Surrogate-model predictions

Migration of the Ba interstitial in InGaZnO4 [P2/m] (ordered crystalline, charge state +2) was studied in ML-estimated r²SCAN, where its migration barrier equals 1.4 eV.